Surrogate-model predictions

| Crystal | Method | W_sep [J/m2] |
|---|---|---|
| cubic Cs2GeF6 (111) on a cubic CaTe (100) substrate | ML-predicted r2SCAN+rVV10 | 0.16 |